Formula & Symmetry & Case & Method & Remark & Result \\
\hline
ZrIr3 on In2AsP(110) & - & - & ML-DFT (r2SCAN) & - & interface energy 0.58 J/m² \\
BrSbS & Pnna & - & ML-r²SCAN+rVV10 & without LO-TO splitting & highest zone-center phonon frequency 329 cm-1 \\
GdBe3As3 & R32 & temperature: 300 & ML-DFT (r2SCAN) & - & mean lattice thermal conductivity with one isotope of each element at 300 K by the Boltzmann equation in r2SCAN 9.0 W/(m K) \\
ScNiGa$_2$ on Si(001), with segregated S & - & - & ML-DFT (r2SCAN) & - & interface energy 0.51 J/m² \\
amorphous Ge35Bi18S47 & - & - & ML-DFT (r2SCAN) & a learned potential made the glass & static dielectric constant 20.1 \\
CoCrSnF6 & Cc & - & ML-r²SCAN+U & - & hole mass 17.1 m_e \\
R-3m KHoS2(0001) on Pm-3m ZrRu(100) & - & - & ML-r²SCAN+rVV10 & this method failed a lab check & work of separation 0.38 J/m² \\
Mg$_3$Ag$_3$Au$_2$ & No. 47 & - & ML-DFT (r2SCAN) & - & shear modulus 28.6 GPa \\